Estimates from a network trained on simulations for possibly hypothetical materials (not first-principles results)

Within ML-r²SCAN, tetragonal Li₂PbCl₄ (I-42d, No. 122) is found to have a distance to the next valence band of 0.062 eV.